Approximate values from a learned model for real and hypothetical materials (not calculations)

At the ML-HSE06 + SOC level, InAs/Al0.75Ga0.25Sb on GaAs0.0625Sb0.9375(001) (remark: this method failed a lab check) shows a hole barrier from InAs into Al0.75Ga0.25Sb of -0.3 eV.
At the ML-HSE06 + SOC level, InAs0.5Sb0.5/In0.1875Al0.8125As0.125Sb0.875 on GaSb(001) (remark: this method failed a lab check) shows a hole barrier from InAs0.5Sb0.5 into In0.1875Al0.8125As0.125Sb0.875 of 0.2 eV.
According to ML-HSE06 + SOC, In0.4375Al0.5625As/GaAs0.8125Sb0.1875 on GaAs(110) (remark: this method failed a lab check) has a hole barrier from In0.4375Al0.5625As into GaAs0.8125Sb0.1875 of -0.4 eV.
At the ML-HSE06 + SOC level, In0.1875Al0.8125As/Si0.59375Ge0.40625 on In0.8125Al0.1875P(001) (remark: this method failed a lab check) shows a hole barrier from In0.1875Al0.8125As into Si0.59375Ge0.40625 of -0.7 eV.
At the ML-HSE06 + SOC level, the Ga0.875In0.125As/Al0.6875In0.3125As0.25Sb0.75 interface on a (001) GaAs substrate (remark: this method failed a lab check) shows a hole barrier from In0.125Ga0.875As into Al0.6875In0.3125As0.25Sb0.75 of -0.7 eV.
At the ML-HSE06 + SOC level, the Ga0.25In0.75As/GaSb interface on a (001) CdTe substrate (remark: this method failed a lab check) shows a hole barrier from In0.75Ga0.25As into GaSb of -0.3 eV.
At the ML-HSE06 + SOC level, the Ga0.0625In0.9375As/InP0.4375As0.5625 interface on a (001) GaSb substrate (remark: this method failed a lab check) shows a hole barrier from In0.9375Ga0.0625As into InAs0.5625P0.4375 of 0.1 eV.
At the ML-HSE06 + SOC level, the GaSb0.5As0.5/In0.6875Ga0.3125As0.5P0.5 interface on a (001) InP substrate (remark: this method failed a lab check) shows a hole barrier from GaAs0.5Sb0.5 into In0.6875Ga0.3125As0.5P0.5 of 0.5 eV.